Machine-learning estimates for known or invented materials (not simulated directly).

When C7Na8N2O8 in P-1 is calculated with ML-r2SCAN+rVV10, the formation energy from the elements is -1.19 eV/atom. We ran ML-r2SCAN+U on V4GaFeO13 in C2/m and found that its mh* is 7.7 m₀. We ran ML-DFT-r2SCAN on tellurium in palladium at 900 K and found that its GB segregation free energy is -0.49 eV. We ran ML-HSE06 + spin-orbit coupling on the In0.25Ga0.75As0.4375P0.5625–Zn0.8125Cd0.1875S0.5625Se0.4375 heterointerface on GaP(110) (remark: this method failed a lab check) and found that its Ev(In0.25Ga0.75As0.4375P0.5625) - Ev(Zn0.8125Cd0.1875S0.5625Se0.4375) is 1.07 eV.